# Approximate values from a learned model for known or invented materials (not calculations)

We ran ML-r²SCAN shifted to the HSE06 gap on V3NiKO9 (P-6c2, hexagonal) and found that its threshold energy for direct absorption of 1 per micrometer is 3.76 eV. When Ga2CdSe4 (P-42m, tetragonal) is calculated with ML-r²SCAN+rVV10 shifted to the HSE06 gap, the threshold energy for direct absorption of 1 per micrometer is 2.09 eV. When MnKCl4 (P-1, triclinic) is calculated with ML-r²SCAN+U+rVV10 shifted to the HSE06 gap, the threshold energy for direct absorption of 1 per micrometer is 2.43 eV. We ran ML-r²SCAN shifted to the HSE06 gap on WBe2CsCl8 (R32, rhombohedral) and found that its threshold energy for direct absorption of 1 per micrometer is 3.92 eV. We ran ML-r²SCAN+U shifted to the HSE06 gap on NiSrPbO4 (Imma, orthorhombic) and found that its threshold energy for direct absorption of 1 per micrometer is 2.92 eV. When ZnTeF6 (R-3, rhombohedral) is calculated with ML-r²SCAN shifted to the HSE06 gap, the threshold energy for direct absorption of 1 per micrometer is 5.24 eV. We ran ML-r²SCAN shifted to the HSE06 gap on Li4Ba3As4 (Immm) and found that its threshold energy for direct absorption of 1 per micrometer is 1.18 eV. When Tl3InF6 (C2/m) is calculated with ML-r²SCAN shifted to the HSE06 gap, the threshold energy for direct absorption of 1 per micrometer is 4.51 eV. When C12H14CoF2N2Cl8 (C2/m) is calculated with ML-r²SCAN+rVV10 shifted to the HSE06 gap, the threshold energy for direct absorption of 1 per micrometer is 4.25 eV. When Sr2SeI2 (R-3m, rhombohedral) is calculated with ML-r²SCAN+rVV10 shifted to the HSE06 gap, the threshold energy for direct absorption of 1 per micrometer is 4.40 eV. We ran ML-r²SCAN+rVV10 shifted to the HSE06 gap on Si12H16CuN4O4 (P21/c, monoclinic) and found that its threshold energy for direct absorption of 1 per micrometer is 3.39 eV. When SiN (C2/m, monoclinic) is calculated with ML-r²SCAN+rVV10 shifted to the HSE06 gap, the threshold energy for direct absorption of 1 per micrometer is 3.72 eV. We ran ML-r²SCAN+rVV10 shifted to the HSE06 gap on GaScSr2S5 (Cmc21, orthorhombic) and found that its threshold energy for direct absorption of 1 per micrometer is 3.20 eV. We ran ML-r²SCAN shifted to the HSE06 gap on Mo2EuNaO8 (I-4, tetragonal) and found that its threshold energy for direct absorption of 1 per micrometer is 3.06 eV. When Rb2F5 (P-1, triclinic) is calculated with ML-r²SCAN shifted to the HSE06 gap, the threshold energy for direct absorption of 1 per micrometer is 3.72 eV. We ran ML-r²SCAN shifted to the HSE06 gap with spin–orbit coupling on BiMg2Rb2Sb (P4mm, tetragonal) and found that its threshold energy for direct absorption of 1 per micrometer is 1.15 eV. We ran ML-r²SCAN shifted to the HSE06 gap on ZnAl4S7 (Pc, monoclinic) and found that its threshold energy for direct absorption of 1 per micrometer is 4.57 eV. We ran ML-r²SCAN+rVV10 shifted to the HSE06 gap on C18H48Ge4O (R3, rhombohedral) and found that its threshold energy for direct absorption of 1 per micrometer is 5.80 eV. We ran ML-r²SCAN+U shifted to the HSE06 gap on UAlNiO5 (C2/c, monoclinic) and found that its threshold energy for direct absorption of 1 per micrometer is 4.32 eV. We ran ML-r²SCAN+rVV10 shifted to the HSE06 gap on Ca2Cd2S5H2 (P-1, triclinic) and found that its threshold energy for direct absorption of 1 per micrometer is 3.38 eV. We ran ML-r²SCAN+rVV10 shifted to the HSE06 gap on Ce2Rb2S5 (Cmce, orthorhombic) and found that its threshold energy for direct absorption of 1 per micrometer is 1.33 eV. We ran ML-r²SCAN+U shifted to the HSE06 gap on Ti3O4 (Fmm2, orthorhombic) and found that its threshold energy for direct absorption of 1 per micrometer is 1.22 eV. When KGdN4H8 (C2221, orthorhombic) is calculated with ML-r²SCAN shifted to the HSE06 gap, the threshold energy for direct absorption of 1 per micrometer is 4.44 eV. When V4Ag4O11 (Pm, monoclinic) is calculated with ML-r²SCAN+U shifted to the HSE06 gap, the threshold energy for direct absorption of 1 per micrometer is 2.16 eV. We ran ML-r²SCAN shifted to the HSE06 gap on BiScLi2Te4 (P2/m, monoclinic) and found that its threshold energy for direct absorption of 1 per micrometer is 1.96 eV. When Ca3Sb14 (P21/c) is calculated with ML-r²SCAN shifted to the HSE06 gap, the threshold energy for direct absorption of 1 per micrometer is 1.07 eV. We ran ML-r²SCAN+U+rVV10 shifted to the HSE06 gap on V3Al5Be4O16 (P21/m, monoclinic) and found that its threshold energy for direct absorption of 1 per micrometer is 3.20 eV. When Bi2Fe3F16 (Fm-3m, cubic) is calculated with ML-r²SCAN+U shifted to the HSE06 gap, the threshold energy for direct absorption of 1 per micrometer is 3.65 eV. When Rb3CuBr4 (I4/mcm) is calculated with ML-r²SCAN+rVV10 shifted to the HSE06 gap, the threshold energy for direct absorption of 1 per micrometer is 4.04 eV. We ran ML-r²SCAN+U shifted to the HSE06 gap on Cr2AlYSr2O7 (Ima2, orthorhombic) and found that its threshold energy for direct absorption of 1 per micrometer is 3.09 eV. When CsPH2SO3 (Pnma, orthorhombic) is calculated with ML-r²SCAN shifted to the HSE06 gap, the threshold energy for direct absorption of 1 per micrometer is 6.49 eV. When MnCu2IO6 (P1, triclinic) is calculated with ML-r²SCAN+U shifted to the HSE06 gap, the threshold energy for direct absorption of 1 per micrometer is 1.70 eV.